Output of a DFT surrogate for materials that may not exist

ZrSe2(0001)/SrTa4O11(11-20) interface; ML-r2SCAN+rVV10 (remark: this method failed a lab check); work per unit area to separate the interface into two free surfaces: 0.40 J m-2
PdAl2S4 [Pnma, #62]; ML-r2SCAN; electron effective mass m*: 1.25 m₀
Cs4Pb9 [P21/c, #14]; ML-r2SCAN; average lattice thermal conductivity κL at room temperature without isotope scattering (Boltzmann transport equation, r2SCAN): 0.240 W/mK
K2TeO3 (potassium tellurite) [C2/c, #15], at a temperature of 300 K; ML-r2SCAN+rVV10; lattice thermal conductivity κ_pure of isotopically pure material: 1.17 W/mK
amorphous Zr67Nb33 oxide; ML-r2SCAN+rVV10 (remark: a learned potential made the glass); E-modulus: 119 GPa
Tl dissolved in Cu at 450 K; ML-r2SCAN; segregation free energy at grain boundaries (ΔF_seg): -0.76 eV
BaAg3Zn2 [P6/mmm, #191]; ML-r2SCAN+rVV10; formation energy per atom: -0.17 eV atom⁻¹
Cs2MgCu4GeSe12 [P21, #4]; ML-HSE06; predicted bandgap energy: 1.80 eV
V3ZnBr2O7 [Pbcn, #60]; ML-r2SCAN+U; predicted bandgap energy: 0.72 eV
amorphous Si60Pt40 oxynitride with 50% N; ML-r2SCAN+rVV10 (remark: a learned potential made the glass); E-modulus: 131 GPa
Zr5Al3C(0001)/cubic C(100) interface, coincidence cell 3; ML-r2SCAN+rVV10 with HSE06 band edges (remark: this method failed a lab check); electron Schottky barrier: 4.16 eV
Fm-3m NdSb(100) on R-3m KYS2(0001); ML-r2SCAN+rVV10 with HSE06 band edges (remark: this method failed a lab check; 4f levels left out); electron Schottky barrier: 2.98 eV
Li8Dy3Se4N3 [Pnma, #62]; ML-r2SCANh; electronic part of the relative permittivity (εel): 5.42
CuP(10-10) [P63/mmc, #194]; ML-r2SCAN; Ead of H using r²SCAN: -0.13 eV
K2CdGe4(001) [Fddd, #70]; ML-r2SCAN; surface energy γ: 0.25 J m-2
Sr8Ag2In [C2/m, #12]; ML-r2SCAN; formation energy per atom: -0.17 eV atom⁻¹
Sc2S3 (scandium(III) sulfide) [P-1, #2], gallium replacing sulfur (Ga_S); ML-HSE06 (remark: further charges may be stable); (+1/0) thermodynamic transition level above the valence band edge: 1.90 eV
Ca2ScAlTe5 [Cmc21, #36]; ML-r2SCAN+rVV10 (remark: without LO-TO splitting); highest phonon wavenumber at q = 0 (without LO–TO splitting): 375 cm⁻¹
NaU3O8 [P-62m, #189]; ML-r2SCAN; ε(0): 23.8
amorphous Si57Mg34Hf9 oxide; an ML model of a learned potential; ρ_mass: 2.99 g/cm^3
Sr8Bi9AsSe6 [C2/m, #12]; ML-r2SCAN+rVV10; predicted bandgap energy: 0.00 eV
Ba7Nb3O15 [P1]; ML-r2SCAN; effective mass (holes): 12.0 m₀
Y3RuB7 [Cmcm, #63]; ML-r2SCAN; predicted bandgap energy: 0.00 eV
YTe on ZnSe(001); ML-r2SCAN; interfacial energy γ: -0.98 J m-2